PbWF6 (space group R-3) / ML-r2SCAN+U (remark: without LO-TO splitting) / highest zone-center phonon: 614 cm⁻¹
SrNiMg₁₄O₁₆ (space group Pmmm, #47) / ML-r2SCAN (remark: without LO-TO splitting) / highest zone-center phonon: 684 cm⁻¹